Estimates for ideal, clean interfaces

formula, functional, remark, W_sep [J/m2]
α-CaF2(110)/tetragonal Cu2HgGeS4(110) stack, ML-predicted r²SCAN+rVV10, -, 0.4
monoclinic yttrium disilicate (110)/cubic magnesium sulfide (100) stack, ML-predicted r²SCAN+rVV10, -, 0.8
β-Co(110)/L12 ThRh3(100) stack, ML-predicted r²SCAN+rVV10, -, 4.3
Im-3m Nb(110) on P6222 NbGe2(10-10), ML-predicted r²SCAN+rVV10, -, 3.7
cubic tantalum carbide (100)/tetragonal AlGaAs2(100) [zincblende (110)] stack, ML-predicted r²SCAN+rVV10, this method failed a lab check: work of separation, 1
zirconium(0001) bonded to titanium disilicide (111) (C49 structure), ML-predicted r²SCAN+rVV10, "this method has passed no lab check, and failed one on pairs that react", 3.9
cubic YPt3(100)/titanium dioxide (100) (P42/mnm) stack, ML-predicted r²SCAN+rVV10, this method failed a lab check: work of separation, 1.4
trigonal IrGe4(0001)/cubic HoTl(111) stack, ML-predicted r²SCAN+rVV10, -, 2.6
potassium(110) bonded to Ti-terminated titanium tin carbide (0001) (211 MAX structure), ML-predicted r²SCAN+rVV10, "this method has passed no lab check, and failed one on pairs that react", 0.9
cubic ZrRh3(110)/tetragonal InGaP2(112) [zincblende (110)] stack, ML-predicted r²SCAN+rVV10, this method failed a lab check: work of separation, 3.6
tetragonal hafnium dihydride (101)/body-centered cubic molybdenum(110) stack, ML-predicted r²SCAN+rVV10, -, 3.6
full-Heusler Co2FeAl(111)/cubic potassium oxide (111) stack, ML-predicted r²SCAN+rVV10, this method failed a lab check: work of separation, 0.5
Fm-3m Yb(100) on P4/nmm LaOF(001), ML-predicted r²SCAN+rVV10, this method failed a lab check: work of separation, 1.2
cubic silicon(110)/tetragonal Cu2HgGeS4(110) stack, ML-predicted r²SCAN+rVV10, -, 1.9
MgCu2-type ScNi2(110)/half-Heusler LiAlGe(110) stack, ML-predicted r²SCAN+rVV10, this method failed a lab check: work of separation, 3
potassium(110) bonded to TiAl-terminated Ti3AlC(111) (antiperovskite structure), ML-predicted r²SCAN+rVV10, "this method has passed no lab check, and failed one on pairs that react", 0.9